Estimates for ideal, clean interfaces

{"formula": "Fm-3m Ag(100) on Fm-3m RbCl(100)", "xc": "estimated r²SCAN+rVV10", "remark": "this method failed a lab check: work of separation", "work of separation [J m-2]": 0.35}
{"formula": "Pd₇Se₄(010)/Ni₂In₃(011̄1)", "xc": "estimated r²SCAN+rVV10", "work of separation [J m-2]": 2.15}
{"formula": "NiMnSb(100)/WSi₂(001)", "xc": "estimated r²SCAN+rVV10", "work of separation [J m-2]": 3.33}
{"formula": "La(111) bonded to Al-terminated V₂AlC(0001) (211 MAX type)", "xc": "estimated r²SCAN+rVV10", "remark": "this method has passed no lab check, and failed one on pairs that react", "work of separation [J m-2]": 2.36}
{"formula": "YP(100)/CaMg₂Bi₂(0001)", "xc": "estimated r²SCAN+rVV10", "remark": "this method failed a lab check: work of separation", "work of separation [J m-2]": 1.05}
{"formula": "NaN₃(112̄0)/Ca₂V₂O₇(001)", "xc": "estimated r²SCAN+rVV10", "work of separation [J m-2]": 0.52}
{"formula": "Pm-3m ErMg(110) on F-43m Li2AgSb(110)", "xc": "estimated r²SCAN+rVV10", "remark": "this method failed a lab check: work of separation", "work of separation [J m-2]": 1.67}
{"formula": "MgAu(111)/YbPd(111)", "xc": "estimated r²SCAN+rVV10", "work of separation [J m-2]": 3.01}
{"formula": "Fd-3m SrPd2(111) on P-31m PbSb2O6(11-20)", "xc": "estimated r²SCAN+rVV10", "remark": "this method failed a lab check: work of separation", "work of separation [J m-2]": 2.14}
{"formula": "Na(110)/MoB₂(101̄1)", "xc": "estimated r²SCAN+rVV10", "work of separation [J m-2]": 1.79}
{"formula": "RbErO₂(0001)/InN(0001)A", "xc": "estimated r²SCAN+rVV10", "work of separation [J m-2]": 0.62}
{"formula": "CoSi₂(110)/YSi(010)", "xc": "estimated r²SCAN+rVV10", "work of separation [J m-2]": 2.44}
{"formula": "CaAg(001)/Pt₂Si(112)", "xc": "estimated r²SCAN+rVV10", "work of separation [J m-2]": 2.84}
{"formula": "t-HfO₂(100)/ScAlO₃(001)", "xc": "estimated r²SCAN+rVV10", "work of separation [J m-2]": 2.36}
{"formula": "β-Co(110)/AlN(112̄0)", "xc": "estimated r²SCAN+rVV10", "remark": "this method failed a lab check: work of separation", "work of separation [J m-2]": 2.24}
{"formula": "P63/mmc ScTe(10-10) on P4/mmm K2PdCl4(100)", "xc": "estimated r²SCAN+rVV10", "remark": "this method failed a lab check: work of separation", "work of separation [J m-2]": 0.2}